Estimates, from a fitted model

Near room temperature, the ML-estimated high-frequency dielectric constant of Ba2Zn2Fe12O22 is 4.80.
Near room temperature, the ML-estimated high-frequency dielectric constant of ZrMnBNF$_6$ is 2.17.
Near room temperature, the ML-estimated high-frequency dielectric constant of LiBr$_{0.9}$Cl$_{0.1}$ is 2.68.
Near room temperature, the ML-estimated high-frequency dielectric constant of La$_{0.6}$Nd$_{0.4}$TeF is 7.8.